| Formula | Symmetry | Method | Remark | Result |
|---|---|---|---|---|
| amorphous Ga23Si13Te45S19 | - | an ML model of a learned potential | - | mass density (ρ) 4.25 g/cm^3 |
| SnAgYNS2 | Cmcm | ML-DFT-HSE06 | - | predicted Eg 0.00 eV |
| monolayer MoSSe (Se side down) on Mo(110) | - | ML-r²SCAN+rVV10 with HSE06 band edges | this method failed a lab check | n-type SBH 0.88 eV |
| AgCaSr2 | P4mm | ML-r²SCAN+D4 | - | predicted Eg 0.00 eV |
| CaSiO3 | Pm-3m | ML-DFT-HSE06 | - | electronic part of the relative permittivity (εel) 3.43 |
| AlGa3Pd4Ca2 | P-4m2 | ML-DFT-r2SCAN | - | Drude plasma frequency 4.99 eV |
| LaPb3 contact on GaN(000-1) | - | ML-r²SCAN with HSE06 band edges | this method failed a lab check | n-type SBH 1.22 eV |
| RbBiS4C4N4 | P2_12_12 | ML-DFT-HSE06 | - | predicted Eg 3.53 eV |